Machine-learning estimates, not calculations

Task: estimate the ML-r2SCAN+rVV10 result for MgAu(111) (Pm-3m) grown on Co2MnSi(110) (Fm-3m).
Answer: work of separation 2.45 J/m^2